Cd<sub>3</sub>CaCs<sub>4</sub>F<sub>12</sub> (Im-3m, No. 229); ML-HSE; predicted band gap 6.05 eV